Properties predicted by machine learning (not first-principles results)

yttrium gallium garnet (Y3Ga5O12) by ML-r2SCAN, quasi-harmonic to first order -> mean linear thermal expansion at 300 K by r2SCAN 7.1 10⁻⁶/K
Sr2BeSi2O7 (C2/c) by ML-DFT (r2SCAN) -> mean linear thermal expansion at 300 K 8.9 ppm/K
monoclinic Mo2NiPd8 (C2/m) by ML-r2SCAN, quasi-harmonic to first order -> mean linear thermal expansion at 300 K by r2SCAN 11.3 10⁻⁶/K
orthorhombic MoRh2Zn2 (Cmmm) by ML-r2SCAN, quasi-harmonic to first order -> mean linear thermal expansion at 300 K by r2SCAN 10.9 10⁻⁶/K
orthorhombic Ti2Cu2Si3 (Cmcm) by ML-r2SCAN, quasi-harmonic to first order -> mean linear thermal expansion at 300 K by r2SCAN 11.4 10⁻⁶/K
monoclinic Al2Zr2O7 (C2/m) by ML-DFT (r2SCAN) -> mean linear thermal expansion at 300 K 1.2 ppm/K
orthorhombic MgZn3 (Pnma) by ML-r2SCAN, quasi-harmonic to first order -> mean linear thermal expansion at 300 K by r2SCAN 23.7 10⁻⁶/K
rhombohedral Y6MoO12 (R-3) by ML-r2SCAN, quasi-harmonic to first order -> mean linear thermal expansion at 300 K by r2SCAN 8.8 10⁻⁶/K
orthorhombic Cs3RbP4S4O8 (P212121) by ML-DFT (r2SCAN) -> mean linear thermal expansion at 300 K 26.3 ppm/K
monoclinic Ti10C7 (C2/m) by ML-r2SCAN, quasi-harmonic to first order -> mean linear thermal expansion at 300 K by r2SCAN 5.4 10⁻⁶/K
La2GaAlO6 (C2/m) by ML-r2SCAN, quasi-harmonic to first order -> mean linear thermal expansion at 300 K by r2SCAN 8.7 10⁻⁶/K
tetragonal CaCN2 (I-42d) by ML-r2SCAN, quasi-harmonic to first order -> mean linear thermal expansion at 300 K by r2SCAN 9.6 10⁻⁶/K
rhombohedral Zr6PtGa2 (R3) by ML-r2SCAN, quasi-harmonic to first order -> mean linear thermal expansion at 300 K by r2SCAN 8.6 10⁻⁶/K
ErP (Fm-3m) by ML-r2SCAN, quasi-harmonic to first order -> mean linear thermal expansion at 300 K by r2SCAN 8.9 10⁻⁶/K
BaMg8Ga6 (P-6m2) by ML-DFT (r2SCAN) -> mean linear thermal expansion at 300 K 19.9 ppm/K
Y6Zn4SiTe (Cmcm) by ML-r2SCAN, quasi-harmonic to first order -> mean linear thermal expansion at 300 K by r2SCAN 13.5 10⁻⁶/K
orthorhombic Mn6CoRu (Cmmm) by ML-r2SCAN, quasi-harmonic to first order -> mean linear thermal expansion at 300 K by r2SCAN 12.1 10⁻⁶/K
hexagonal Hf8Sc2BN8 (P-6) by ML-DFT (r2SCAN) -> mean linear thermal expansion at 300 K 6.4 ppm/K
monoclinic Li3YHo2Te6 (P2/m) by ML-DFT (r2SCAN) -> mean linear thermal expansion at 300 K 20.6 ppm/K
monoclinic Sc2ZnSi (P21/m) by ML-DFT (r2SCAN) -> mean linear thermal expansion at 300 K 11.2 ppm/K
monoclinic Sr2TaN3 (C2/c) by ML-DFT (r2SCAN) -> mean linear thermal expansion at 300 K 9.9 ppm/K
CaFe2O4-type SrY2O4 by ML-r2SCAN, quasi-harmonic to first order -> mean linear thermal expansion at 300 K by r2SCAN 10.4 10⁻⁶/K
tetragonal Be2CdHgTe2O2 (P4/mmm) by ML-r2SCAN+rVV10, quasi-harmonic to first order -> mean linear thermal expansion at 300 K by r2SCAN 9.2 10⁻⁶/K
monoclinic Rb3Sc2CrS6 (C2/m) by ML-r2SCAN, quasi-harmonic to first order -> mean linear thermal expansion at 300 K by r2SCAN 15.6 10⁻⁶/K
triclinic ScSi2O6 (P-1) by ML-r2SCAN, quasi-harmonic to first order -> mean linear thermal expansion at 300 K by r2SCAN 4.1 10⁻⁶/K
monoclinic Ce2Cr2C3 (C2/m) by ML-r2SCAN, quasi-harmonic to first order -> mean linear thermal expansion at 300 K by r2SCAN 7.3 10⁻⁶/K
orthorhombic VGa4 (Immm) by ML-r2SCAN+rVV10, quasi-harmonic to first order -> mean linear thermal expansion at 300 K by r2SCAN 12.6 10⁻⁶/K
tetragonal HoNiC2 (P4/nmm) by ML-r2SCAN, quasi-harmonic to first order -> mean linear thermal expansion at 300 K by r2SCAN 9.1 10⁻⁶/K
monoclinic KSi2As3 (Cm) by ML-r2SCAN+rVV10 -> mean linear thermal expansion at 300 K 14.2 ppm/K
orthorhombic Ti5VCrBi (Pmm2) by ML-r2SCAN, quasi-harmonic to first order -> mean linear thermal expansion at 300 K by r2SCAN 10.2 10⁻⁶/K
cubic Al16Co36Ni11Pd2 (Fm-3m) by ML-r2SCAN, quasi-harmonic to first order -> mean linear thermal expansion at 300 K by r2SCAN 10.6 10⁻⁶/K
tetragonal Zn2SeO (P-4m2) by ML-DFT (r2SCAN) -> mean linear thermal expansion at 300 K 6.7 ppm/K